Surrogate-model predictions

- Fddd Ag2SO4(001) on Pnna SnWO4(010): ML-r²SCAN+rVV10 work of separation 0.63 J m⁻²